Output of a DFT surrogate for real and hypothetical materials (not calculations):

| formula | symmetry | functional | result |
|---|---|---|---|
| Ba1 Hf9 Ho2 Si4 Zn1 | I4mm | ML-DFT-r2SCAN | least unscreened plasma energy over polarisations 1.3 eV |
| Ga3 La6 Pt5 Zn18 | P1̄ | ML-DFT-r2SCAN | interband ε2 (5 eV) 7.6 |